# Surrogate-model predictions for possibly hypothetical materials

We ran ML-r2SCAN+rVV10 with HSE06 band edges on trigonal Pr2O3(0001) with a cubic LaRu2(111) overlayer (remark: this method failed a lab check; 4f levels left out) and found that its electron Schottky barrier is 1.48 eV.